Estimates, from a fitted model

For each compound: ML-estimated surface electron affinity [electron volts]; ML-estimated thermal conductivity [W/mK]; ML-estimated highest phonon frequency [cm⁻¹]
BaRb2SnS4, 2.28 0.9 357
Kr$_{0.94}$Ir$_{0.06}$, 1.10 1.9 176
Mn$_{0.99}$Fe$_{0.01}$S, 3.34 4.6 278
IF$_3$ (iodine trifluoride), 5.21 1.1 601
PtH$_5$CCl$_3$N$_2$, 3.68 1.3 3445
Al$_2$H$_4$AuS$_2$N$_3$, 3.53 3.3 2625
AsF$_4$I, 4.63 1.2 686
Li$_{0.5}$Zn$_{1.65}$Ge$_{0.35}$Ga$_{0.5}$N$_3$, 3.54 6.8 851
CuH2, 3.27 5.9 1763
Li$_{0.95}$Ge$_{1.96}$Zn$_{0.04}$Ga$_{0.05}$N$_3$, 3.10 18 860
SrAg$_2$SnSe$_4$ (P3$_1$), 4.32 0.48 238
BaGa$_2$SnS$_6$, 3.59 0.9 403
MgH5N2ZnBr3, 2.23 1.2 2649
Mg9MoP8, 3.50 2.6 411
Ag1.96Se0.94S0.06 (P43212), 4.18 0.26 232
RuS$_{1.9208}$O$_{0.0392}$, 4.54 17 468
CsRb$_2$P, 0.71 0.59 152
OsI4 (Pa-3), 4.58 1.0 220
Ba0.4Sr0.6O, 0.66 2.7 302
CsCrI4, 3.83 0.52 225
As$_{0.9}$Al$_{0.1}$, 4.25 2.5 364
Li2Sr2Mg2Si2N6, 0.19 2.9 898
GaN2, 3.47 35 1067
Sr$_{8.007}$Ge$_{1.8796}$Si$_{0.1634}$Bi$_{7.949}$Se$_{24}$, 3.88 0.44 253
As2Se5, 4.05 1.3 300
Li$_2$Dy$_4$O$_7$, 1.19 2.2 636
KCdAu$_3$C$_{5.64}$In$_{0.36}$N$_6$, 3.21 1.6 2138
CaSn$_2$Se$_3$, 3.72 0.9 186
Cd$_2$SiS$_4$, 4.13 1.6 534
CH$_6$NSnI$_{1.5}$Br$_{1.5}$, 3.80 0.9 2846
Li$_3$In$_2$N$_3$, 2.92 11 546
Nd$_4$N$_2$O$_3$, 2.32 2.3 541